Machine-learning estimates, not calculations

At the ML-r²SCAN+rVV10 level, I4/mmm Y2BiO2(001) covered by I4/mcm Mo2B(001) shows a work of separation of 3.3 J/m².
According to ML-r²SCAN+rVV10, Pnnm PtGe2(101) on I-42d CuAlS2(110) (remark: this method failed a lab check: work of separation) has a work of separation of 0.92 J/m².
At the ML-r²SCAN+rVV10 level, P21 HfZrO4(10-2) [ferroelectric hafnia (210)] covered by P4/mmm TiAl(101) (remark: this method failed a lab check: work of separation) shows a work of separation of 2 J/m².
At the ML-r²SCAN+rVV10 level, Fd-3m La2Zr2O7(110) on Fm-3m PrN(100) shows a work of separation of 0.82 J/m².
At the ML-r²SCAN+rVV10 level, Fm-3m Pt(100) covered by P4/nmm ZrSiSe(001) shows a work of separation of 1.6 J/m².
According to ML-r²SCAN+rVV10, Fm-3m Na2O(111) covered by Pm-3m Ba3SnO(111) (remark: this method failed a lab check: work of separation) has a work of separation of 0.71 J/m².
At the ML-r²SCAN+rVV10 level, Fm-3m CaF2(110) covered by Im-3m Mo(111) (remark: this method failed a lab check: work of separation) shows a work of separation of 1.08 J/m².
According to ML-r²SCAN+rVV10, Fm-3m Au(111) covered by R-3m B13C2(0001) has a work of separation of 2.67 J/m².